Estimated by a model fitted to DFT

{"formula": "P63/mmc AgAlO2(10-10) on F-43m TiPtGe(100)", "xc": "ML-estimated r²SCAN+rVV10", "work of separation W_sep [J/m^2]": 1.4}
{"formula": "Pnma GeSe(100) on F-43m YNiBi(100)", "xc": "ML-estimated r²SCAN+rVV10", "work of separation W_sep [J/m^2]": 1.1}
{"formula": "NbTe2(20-1)/CdZnTe2(100) [zincblende (110)] stack", "xc": "ML-estimated r²SCAN+rVV10", "remark": "this method failed a lab check: work of separation", "work of separation W_sep [J/m^2]": 0.2}
{"formula": "Ta2C(01-11)/SnSe(010) [Cmcm] stack", "xc": "ML-estimated r²SCAN+rVV10", "remark": "this method failed a lab check: work of separation", "work of separation W_sep [J/m^2]": 1.7}